ML-r2SCAN predicts that the Zn3As2S8 (103) surface (space group P-4n2) has an ionisation energy of 6.08 eV.
ML-r2SCAN+rVV10 gives HgPo (space group Fm-3m) a formation energy per atom of 0.02 eV/atom.